1. amorphous SiO2/HfO2 with a mixed-oxide dipole layer (75% Yb, 25% Rb): ML-r²SCAN (remark: a learned potential made the glass; this method failed a lab check; the HfO2 is largely crystalline) threshold shift -0.76 V
2. hexagonal Ba3SbN [P6_3/mmc]: ML-r2SCAN+rVV10 formation energy -1.1 eV per atom
3. cubic Be4P6N12S [I-43m], native S interstitial (S_i): ML-HSE (remark: further charges may be stable) transition level above valence band (0/-1) 4.6 eV
4. film of SrSn (010) [Cmcm] on InGaSb2 (100) [P-4m2] [zincblende (110)]: ML-r2SCAN+rVV10 (remark: this method failed a lab check) work of separation 0.8 J/m²
5. rhombohedral Pt2Pd7Sr3 [R-3m], (0001)-oriented surface: ML-RPBE adsorption energy of CO by RPBE -2.1 eV
6. Fm-3m Rb2S(111) on Fm-3m Al(100): ML-r2SCAN+rVV10 (remark: this method failed a lab check) work of separation 0.3 J/m²
7. amorphous Ta0.9Zr0.1O2.45–GaAs interface: ML-r2SCAN with hybrid band edges (remark: a learned potential made the glass; this method failed a lab check) electron barrier 1.2 eV
8. Pr3Mn2As3O14 [R-3m]: ML-r2SCAN+U hole mass 8 m_e
9. monoclinic NbTiMgLiO6 [Pc]: ML-HSE (remark: without LO-TO splitting) highest zone-center phonon 860 cm⁻¹
10. Ge55Sb9Se36 glass: ML-r2SCAN with HSE06's shift (remark: a learned potential made the glass; this method failed a lab check) estimated Tauc gap 0.5 eV
11. film of Mo5Si3 (100) [I4/mcm] on GaSb (110) [F-43m]: ML-r2SCAN+rVV10 (remark: this method failed a lab check) work of separation 2.3 J/m²
12. orthorhombic TiGe [Pnma]: ML-r²SCAN mean linear thermal expansion at 300 K 10 ppm/K